# ML estimates for materials that may not exist (not calculations)

| crystal | symmetry | case | method | remark | result |
|---|---|---|---|---|---|
| Ni₂Cu₇Ga₃ | I4/mmm | - | ML-r2SCAN meta-GGA | - | bulk resistivity at room temperature 7.4 uOhm cm |
| V₃Sb/6H-SiC(0001) contact | - | - | ML-r2SCAN with HSE06 band edges | this method failed a lab check | n-type barrier height 0.69 eV |
| Sc₃Ru₅Si₂ (301) surface | P4/mbm | - | ML-r2SCAN meta-GGA | - | γ_surf 2.18 J m-2 |
| Pd₄Cu₃Ge (221) surface | Pmma | - | ML-r2SCAN+rVV10 | - | γ_surf 1.80 J m-2 |
| NBa deposited on HfSiO₄, with 7 interfacial O atoms per nm² | - | - | ML-r2SCAN meta-GGA | a learned potential made the glass | work of separation W_sep without relaxation 2.26 J m-2 |
| DyICl₂ | C2/m | - | ML-r2SCAN+rVV10 | 4f levels left out | estimated band gap 3.86 eV |
| Si6As8Se3 | P31m | neutral Se vacancy, Se-rich | ML-r2SCAN meta-GGA | - | ΔE_f 2.16 eV |
| Ca₃AgPdO₅ (010) surface | Cmmm | - | ML-r2SCAN meta-GGA | - | γ_surf 0.77 J m-2 |
| Lu₃O₄ (110) surface | C2/m | from the bulk band edges | ML-r2SCAN meta-GGA | - | IP 3.21 eV |
| Zr3CCl8 | Ibam | (110) surface | ML-r2SCAN+D4 | - | IP 6.95 eV |
| amorphous Sn43Zn33S24 oxide | - | - | ML-r2SCAN+rVV10 | a learned potential made the glass | Young modulus 87 GPa |
| CdSe/InₓGa₁₋ₓSb (x = 0.1875) interface, (001) orientation, at the in-plane lattice constant of GaSb | - | - | ML-HSE06 + SOC | this method failed a lab check | electron barrier from CdSe into In₀.₁₈₇₅Ga₀.₈₁₂₅Sb 0.53 eV |
| 1L-PtTe₂ contacted by Mo(110) | - | - | ML-r2SCAN+rVV10 with HSE06 band edges | this method failed a lab check | n-type barrier height 1.01 eV |
| HfMoC (0001) surface | P3m1 | - | ML-r2SCAN meta-GGA | - | γ_surf 2.52 J m-2 |
| In0.125Al0.875N/Mg0.125Zn0.875O on GaN(0001) | - | - | ML-HSE06 + SOC | this method failed a lab check | hole barrier from In₀.₁₂₅Al₀.₈₇₅N into Mg₀.₁₂₅Zn₀.₈₇₅O -0.43 eV |
| YTiAs (103) surface | I4/mmm | - | ML-r2SCAN meta-GGA | - | hydrogen adsorption energy calculated with the r²SCAN functional -1.30 eV |
| Hf₂C | P-31m | V_Hf migration, path: the easiest | ML-r2SCAN on a learned potential's paths | - | activation barrier for hopping 2.54 eV |
| Ti₃Tl₃Cd₃Pd₃Pt₂Rh₂ | P-62m | - | ML-r2SCAN meta-GGA | - | compression modulus 126 GPa |
| In₂SnSb (100) surface | P4mm | - | ML-r2SCAN meta-GGA | - | γ_surf 0.39 J m-2 |
| InVO₄ | I-4 | neutral Vac_In, In-rich | ML-r2SCAN meta-GGA | - | ΔE_f 8.37 eV |
| a-Se₀.₇₇As₀.₁₄Te₀.₀₉ | - | - | ML-r2SCAN+D3 | a learned potential made the glass | per-atom formation energy 0.06 eV/atom |
| Mg₂Cu₉Ni₂PtAu₄ | P6/mmm | - | ML-r2SCAN meta-GGA | - | formation energy per atom -0.13 eV/atom |
| Al₀.₈₁₂₅Ga₀.₁₈₇₅As₀.₅P₀.₅/In₀.₅₆₂₅Al₀.₁₂₅Ga₀.₃₁₂₅As₀.₈₇₅Sb₀.₁₂₅ interface, (110) orientation, at the in-plane lattice constant of GaAs | - | - | ML-HSE06 + SOC | this method failed a lab check | hole barrier from Al₀.₈₁₂₅Ga₀.₁₈₇₅As₀.₅P₀.₅ into In₀.₅₆₂₅Al₀.₁₂₅Ga₀.₃₁₂₅As₀.₈₇₅Sb₀.₁₂₅ -1.02 eV |
| In₀.₁₈₇₅Al₀.₈₁₂₅As₀.₉₃₇₅P₀.₀₆₂₅/Al₀.₃₁₂₅Ga₀.₆₈₇₅As₀.₃₇₅Sb₀.₆₂₅ interface, (001) orientation, at the in-plane lattice constant of In₀.₇₅Ga₀.₂₅As | - | - | ML-HSE06 + SOC | this method failed a lab check | electron barrier from In₀.₁₈₇₅Al₀.₈₁₂₅As₀.₉₃₇₅P₀.₀₆₂₅ into Al₀.₃₁₂₅Ga₀.₆₈₇₅As₀.₃₇₅Sb₀.₆₂₅ 0.07 eV |